Estimates for ideal, clean interfaces

surrogate r2SCAN+rVV10 run on SnNb2O6 (100) [C2/c] covered by LaGaO3 (110) [Pnma] finished: work of separation = 0.84 J m⁻²